Learned estimates of DFT results for known or invented materials:

crystal	symmetry	system	method	remark	result
Rb2NaGaO3	C2/m	(001) surface	ML-r²SCAN	-	*NH<sub>3</sub> adsorption energy ΔE from r2SCAN -0.83 eV
a-Al<sub>2</sub>O<sub>3</sub> covered by Nb<sub>3</sub>Ta, with 2 interfacial O atoms per nm²	-	-	ML-r²SCAN	a learned potential made the glass; this method failed a lab check	effective workfunction Φ<sub>eff</sub> 3.95 eV